Surrogate-model predictions for materials that may not exist (not simulated directly).

At the ML-DFT-r2SCAN level, Mn8Po2Te2AsP in P1 shows a plasma energy ħω_p of 0.9 eV.
At the ML model of a learned potential level, amorphous As40Se49Te11 shows a density ρ of 4.5 g/cm^3.
According to an ML model of a dielectric-dependent hybrid with spin–orbit coupling, β-AlIn0.25Ga0.75O3/β-AlIn0.5Ga0.5O3 on β-Al0.75Ga1.25O3(010) (remark: this method failed a lab check) has an Ev(β-AlIn₀.₂₅Ga₀.₇₅O₃) - Ev(β-AlIn₀.₅Ga₀.₅O₃) of -0.1 eV.
At the ML-r2SCAN+rVV10 level, RbCo₆In₄ in P3̄m1, No. 164 shows a predicted bandgap energy of 0.0 eV.
According to ML-r2SCAN+rVV10, P-6m2 WC(10-10) on I4/mmm Ba2ZrO4(001) (remark: this method failed a lab check) has a work of separation of 0.7 J/m^2.
At the ML-DFT-r2SCAN level, largely disordered LaNb on amorphous HfO2 with 4.5 O/nm² between them (remark: a learned potential made the glass) shows an ideal work of separation with unrelaxed surfaces of 3.5 J/m^2.
According to ML-r2SCAN+rVV10 with HSE06 band edges, R-3m NaYS2(10-14) on C2/c PrNbO4(010) (remark: 4f levels left out) has an Ev(NaYS₂) - Ev(PrNbO₄) of 2.4 eV.
At the ML-DFT-r2SCAN level, CdSrPb₂Se₆ in Pmc2₁, No. 26 shows a G-modulus of 17 GPa.
At the ML-DFT-r2SCAN level, Pt2AsP3 in P21 shows a compression modulus of 178 GPa.
At the ML-DFT-r2SCAN level, Fe₈₈B₆Si₆ metallic glass (remark: a learned potential made the glass) shows an E_form of 0.1 eV/atom.
At the ML-DFT-HSE06 level, the (001) Ag₂ZnSnS₄ surface in P4̄2m, No. 111 (from the bulk band edges) shows an ionization energy of 5.5 eV.
According to ML-DFT-HSE06, S on P's site in Cu4SiP8 in I41/a (remark: further charges may be stable) has an acceptor ionization energy (0/-1) of 1.5 eV.
At the ML-DFT-r2SCAN level, KY(CO₃)₂ in C2/c, No. 15 shows an effective mass of holes of 4 mₑ.
At the ML-r2SCAN+U level, CrPbO₄ in C2/m, No. 12 shows an electron effective mass m* of 2.5 mₑ.
At the ML-DFT-HSE06 level, LiGaTe₃O₈ in P3̄m1, No. 164 shows a high-frequency dielectric constant of 3.8.
At the ML-r2SCAN+U+rVV10 level, Rb₃W₂Br₉ in P6₃/mmc, No. 194 (remark: without LO-TO splitting) shows a top zone-centre optical mode of 232 1/cm.
According to ML-r2SCAN+rVV10, amorphous Si55Mg27Hf18 oxide (remark: a learned potential made the glass) has a density ρ of 3.9 g/cm^3.
At the ML-r2SCAN+rVV10 with HSE06 band edges level, a vacancy on the Nd sublattice (V_Nd) in YNdS₃ in P2₁/m, No. 11 (at the defect's most favorable μ limit) (remark: further charges may be stable) shows an energy of defect formation with the Fermi level at the gap centre of 2.5 eV.
At the ML-RPBE level, the (100) MgB₂C₂ surface in Pbcn, No. 60 shows a DFT (RPBE) adsorption energy for C* of 4.0 eV.
According to ML-DFT-r2SCAN, EuV₃O₉ in C2, No. 5 has a κL (avg., isotopically pure, 300 K, r2SCAN-BTE) of 1.4 W/(m·K).
According to ML-DFT-r2SCAN, the (0001) YTaC₂ surface in R3̄m, No. 166 has a surface energy of 2.6 J/m^2.
According to ML-DFT-r2SCAN, the interface between Y₃Ga and SiO₂ (remark: a learned potential made the glass; this method failed a lab check) has an eWF of 3.2 eV.
At the ML-DFT-r2SCAN level, SrNi₂Au₂ in P4/nmm, No. 129 shows a plasma energy ħω_p of 3.4 eV.
According to ML-r2SCAN+rVV10, Ca₃BiP in P4/mbm, No. 127 has a total (electronic + ionic) dielectric constant of 25.